Task: estimate the ML-r2SCAN, from the Fermi surface result for MgIr2 (#227).
Answer: average plasma frequency 4.2 eV

Q: What does ML-r2SCAN+rVV10 with HSE06 band edges give for RuO2(110) (P4_2/mnm) on CuAlS2(101) (I-42d) (remark: this method failed a lab check)?
A: The Schottky barrier Φn is 2.4 eV.